Task: estimate the ML-r2SCAN+rVV10 result for amorphous Fe-Se-As-Ge (40 at.% Se, 11 at.% As and 8 at.% Ge, balance Fe) (remark: a learned potential made the glass).
Answer: density 5.49 g cm⁻³

Task: estimate the ML-DFT (r2SCAN) result for the FeGe–Si(110) interface.
Answer: interfacial energy γ 1.30 J/m2

Task: estimate the ML-r2SCAN+rVV10 result for amorphous (Te0.53Si0.32Ti0.15)O2 (remark: a learned potential made the glass).
Answer: energy of formation ΔEf -1.99 eV per atom

Task: estimate the ML-DFT (r2SCAN) result for NaRaP (F-43m).
Answer: formation energy per atom -0.82 eV per atom